Compound, Space group, Case, Functional, Remark, Result
Ge0.875Sn0.125/Si0.71875Ge0.1875Sn0.09375 on GaAs(110), -, -, ML-HSE06 + spin-orbit coupling, this method failed a lab check, conduction band offset ΔEc (positive if lower in Ge0.875Sn0.125) -0.04 eV
bilayer of NiC4N2H8O4, -, -, ML-r2SCAN+rVV10, this method failed a lab check, work of separation W_sep 0.549 J m-2
β-Al1.5In0.25Ga0.25O3/β-Al0.25In0.25Ga1.5O3 heterojunction on β-Al0.25Ga1.75O3(001), -, -, an ML model of a dielectric-dependent hybrid + spin-orbit coupling, this method failed a lab check, valence band offset ΔEv (positive if lower in β-Al0.25In0.25Ga1.5O3) -0.31 eV
LaMg2Ag4, I4/mmm, -, ML-r²SCAN, -, shear modulus G 24.9 GPa
BaLu(PO4)2, "C2/m, No. 12", -, ML-HSE, -, estimated band-gap energy 0.09 eV
Ta3SeBr4Cl3, "P3m1, No. 156", -, ML-r2SCAN+rVV10, -, mh* 9.7 m0
Lu2Ti2O7, C2/m, -, ML-r2SCAN+U, -, formation energy per atom -3.63 eV/atom
HfZrGa2H6, "P-3m1, No. 164", -, ML-r²SCAN, -, estimated band-gap energy 0.00 eV
LiMgAgZnAs2, P-4m2, "As vacancy, in the growth that favours it most", ML-r2SCAN+rVV10 with HSE06 band edges, further charges may be stable, formation energy for EF in the middle of the band gap 2.16 eV
Ba2In2O5 (barium indate), "C2/m, No. 12", N_{O} defect, ML-HSE, further charges may be stable, (−1/0) acceptor level above the valence band 1.45 eV
Ni2MoWO8, "I422, No. 97", -, ML-r2SCAN+U, -, mh* 4.1 m0
AgPtCl4, "P-1, No. 2", -, ML-r2SCAN+rVV10, -, conduction-band effective mass 1.74 m0